formula  symmetry  theory  frequency of the highest polar LO mode [cm^-1]
AlGaMnS4  I-4, No. 82  ML-r2SCAN+rVV10 and HSE06  477
Sc2NiO4  P4_122, No. 91  ML-r2SCAN+U and HSE06  714
YRbTe2  R-3m, No. 166  ML-r2SCAN and r2SCAN+rVV10  189
RbNa3WO5  C2/m  ML-r2SCAN and HSE06  862
NaBa6Sb2HO12  R-3c, No. 167  ML-r2SCAN  1981
TaAg2KS4  Ama2, No. 40  ML-r2SCAN and r2SCAN+rVV10  425
CaAg2GeTe4  I-42m, No. 121  ML-r2SCAN and r2SCAN+rVV10  230
Ni3CaO4  Cmmm, No. 65  ML-r2SCAN and HSE06  619
Ca2La2O5  P4_2/m, No. 84  ML-r2SCAN  559
RbNaCrO4  P21/c  ML-r2SCAN  1002
Sr5In2Hg2S9  R3m  ML-r2SCAN  339
BaAl2(P2O7)2  C2/c  ML-r2SCAN+U and HSE06  1288
Tl3In2AlSe6  C2  ML-r2SCAN and r2SCAN+rVV10  367
Sr3Ca9Ga4P12  P-3  ML-r2SCAN  362
K2LiVCl6  C2/m  ML-r2SCAN+U and HSE06  386
sodium ethanedioate  P-1, No. 2  ML-r2SCAN and r2SCAN+rVV10  1707
SrTiLa2O6  P2_1/c, No. 14  ML-r2SCAN+U and HSE06  667
MnMg4S5  I-4, No. 82  ML-r2SCAN+rVV10 and HSE06  412
CaGeSiO5  C2/c  ML-r2SCAN  1033
NiFeTaO5  Pmn2_1, No. 31  ML-r2SCAN+U and HSE06  819
CaPbS2  Fd-3m  ML-r2SCAN+rVV10 and r2SCAN  284
BiZn9Fr6S14  R-3, No. 148  ML-r2SCAN  351
In7ZrRb2Te7Se17  I222, No. 23  ML-r2SCAN+rVV10 and r2SCAN  248
HgBaAsF  P4/nmm, No. 129  ML-r2SCAN  302
ZnGa2SiO6  R3  ML-r2SCAN  840
Fe3Mn3Te4S2  F-43m, No. 216  ML-r2SCAN+U+rVV10 and HSE06  343
Ge2TeS6  Cc, No. 9  ML-r2SCAN+rVV10 and r2SCAN  454
ordered HgBiTe0.5Se2.5  C2/m, No. 12  ML-r2SCAN+rVV10 and r2SCAN  197
Sr2Ba2As2S  I4/mmm, No. 139  ML-r2SCAN and r2SCAN+rVV10  360
BiAgSrTe3  P4_2/m, No. 84  ML-r2SCAN and r2SCAN+rVV10  150
GaBiSr2Te5  Cmc2_1, No. 36  ML-r2SCAN and r2SCAN+rVV10  226
Ca2SbN3  Cmc2_1, No. 36  ML-r2SCAN  752